Provenance: each value below was estimated by a machine-learned model emulating the named method, and none was calculated or measured. Some random noise has been added.

The entry for Co substituting for Ge as a nearest neighbour of a single Co atom replacing Si in SiGe, ordered as zinc blende (the real alloy is random) records the ML-predicted HSE06 pair stabilization energy (energy saved by combining two neutral defects into a neutral complex) as 0.17 eV.
At the ML-predicted r2SCAN level, the impurity-modified work of separation for the interface between Li(110) and AlN(11-20) (wurtzite structure) containing 3.7e14 atoms/cm² of F (remark: not checked against measurements) is 1.6 J/m2.
Next is an extra Sc atom between lattice sites in the first coordination shell of Ni at a site normally held by Si in SiGe, where ML-predicted HSE06 puts the binding energy (separated minus paired, all defects neutral) at about 2.4 eV.
The table lists the ML-predicted r2SCAN+rVV10 relaxed interfacial work of separation for the Ag(111)/fluorite-type NiSi2(111) stack with 14.0 atoms of B per square nanometre between the layers (remark: this method has passed no lab check, and failed one on pairs that react) as 1.58 J/m2.
As for a single Al interstitial trapped by the dopant-decorated vacancy C4V in germanium, the sequential binding energy (energy with which the preformed neutral cluster holds one further neutral interstitial) with ML-predicted HSE06 comes out at 5.6 eV.
Evaluating the binding energy for a pair of adjacent defects in zinc-blende AlAs comprising one Nb atom in place of a host Al atom and one Se atom in place of a host As atom (remark: all defects neutral) with ML-predicted HSE06 gives about 0.5 eV.
The table lists the ML-predicted HSE06 neutral binding energy (referenced to the two isolated neutral defects, positive if pairing is favoured) for H on a host lattice site and Mn at an interstitial site side by side in Ge as about 3.4 eV.
Note on ZnO(10-10) (wurtzite structure) covered first with S at a coverage of 1/4 ML and then with Pt(001) (remark: this method failed a lab check: a work of adhesion's change between two substrates): work of separation (relaxed, with the impurity staying on whichever surface gives the lower energy) with ML-predicted r2SCAN+rVV10 is about 0.70 J/m2.
Result for H occupying one O site adjacent to N substituting for O in HfO2 (P21/c), ML-predicted HSE06 level, binding energy (drop in energy from two distant neutral defects to one neutral pair): 0.3 eV.
Property: interfacial segregation energy (energy at the preferred interface site, taking the semiconductor interior as zero); system: S on a host lattice site at the interface between TaC and Ge(001) (remark: an idealized interface); ML-predicted r2SCAN value: -3.0 eV.
The defect-pair binding energy (all species neutral, positive for attraction) that ML-predicted HSE06 assigns to a single S interstitial and B on the Si sublattice side by side in SiGe is about 0.73 eV.
Checked the ML-predicted HSE06 pair binding energy for an interstitial Ta atom next to the B_i defect in bulk hexagonal BN (remark: all defects neutral) and got about 3.2 eV.
We report the ML-predicted HSE06 neutral-state binding energy for one Sc atom in place of a host W atom and one C atom in place of a host S atom on neighbouring sites in monolayer WS2 as about 1.3 eV.
With ML-predicted r2SCAN, the interface segregation energy (lowest-energy interface site minus semiconductor bulk site) for an extra Fe atom between lattice sites at the interface of amorphous In0.8Nb0.2O1.7 on Si(001) (remark: an idealized interface; a learned potential made the glass) is -0.7 eV.
